Estimates, from a fitted model

For each compound: ML-estimated incompressibility [GPa]; ML-estimated formation enthalpy [eV/atom]; ML-estimated melting point [K]; ML-estimated average volume per atom [Å^3]; ML-estimated thermal conductivity k [W/(m K)]
AlTe (aluminium monotelluride) (space group Fm-3m, no. 225): 49 -0.45 1141 25 25
Ir0.08Ni0.92 intermetallic (space group P6_3/mmc, no. 194): 210 -0.01 1657 11.2 60
P6Al5: 90 -0.78 2269 20 45
TaC0.0927N0.8343 (space group P-6m2): 350 -1.17 3012 10.9 42
gadolinium iridium sulfide Gd2Ir2S7: 110 -1.31 1707 18.9 4.1
europium lithium sodium antimonide EuLi1.72Na0.1Sb2: 30 -0.88 1173 26 1.7
NaPd(CO3)(OH) (space group Pc): 41 -1.36 866 11.5 2.4
Ba2.4Sr0.6MoNbO8.5: 73 -2.96 1712 15.1 1.1